At the ML-r²SCAN level, CoNbRu(101) surface (#74) shows an electron work function of 4.0 eV.